Neural-network predictions (not first-principles results).

ML-HSE06 + SOC run on In0.1875Ga0.8125As0.0625Sb0.9375/GaAsSb (Sb content 68.75%) heterojunction (substrate: GaSb(001)) (remark: this method failed a lab check) finished: valence band lineup (first layer measured from the second layer) = 0.06 eV
ML-HSE06 + SOC run on In0.1875Ga0.8125As0.75P0.25/GaAsP (P content 50%) heterojunction (substrate: AlAs(001)) (remark: this method failed a lab check) finished: valence band lineup (first layer measured from the second layer) = 0.06 eV
ML-HSE06 + SOC run on Si0.125Ge0.84375Sn0.03125/GaAs on Al0.8125Ga0.1875As(001) (remark: this method failed a lab check) finished: valence band lineup (first layer measured from the second layer) = 0.54 eV
ML-HSE06 + SOC run on InGaAs (In content 12.5%)/InAlAs (In content 12.5%) heterojunction (substrate: GaAs(001)) (remark: this method failed a lab check) finished: valence band lineup (first layer measured from the second layer) = 0.49 eV
ML-HSE06 + SOC run on AlGaN (Al content 62.5%)/InGaN (In content 18.75%) heterojunction (substrate: GaN(0001)) (remark: this method failed a lab check) finished: valence band lineup (first layer measured from the second layer) = -0.60 eV
ML-HSE06 + SOC run on In0.4375Al0.5625P0.625Sb0.375/InGaP (In content 50%) heterojunction (substrate: In0.375Ga0.625As(001)) (remark: this method failed a lab check) finished: valence band lineup (first layer measured from the second layer) = 0.41 eV
ML-HSE06 + SOC run on In0.25Ga0.75As0.125Sb0.875/In0.625Al0.375As0.75P0.25 on AlAs(001) (remark: this method failed a lab check) finished: valence band lineup (first layer measured from the second layer) = 1.25 eV
ML-HSE06 + SOC run on AlAsSb (Sb content 87.5%)/InAlSb (In content 25%) heterojunction (substrate: GaSb(110)) (remark: this method failed a lab check) finished: valence band lineup (first layer measured from the second layer) = -0.30 eV